Crystal, Symmetry, Functional, Phonon contribution to the Helmholtz free energy (T = 298 K) [meV per atom]
MgMn2Be2Se2S2O, I4/m, ML-r²SCAN+rVV10, 14
Co7Cu, Im-3m, ML-r²SCAN, -1
Ca2I3Br, C2/m, ML-r²SCAN+rVV10, -63
Sb(BO3)(TeO3), P31c, ML-r²SCAN, 61
Sc5N6, P63/mcm, ML-r²SCAN, 50
Ba2GeTe2Se2, P21/m, ML-r²SCAN+rVV10, -62
NaP (sodium monophosphide), P21/c, ML-r²SCAN, -12
La3YSe6, R-3, ML-r²SCAN+rVV10, -48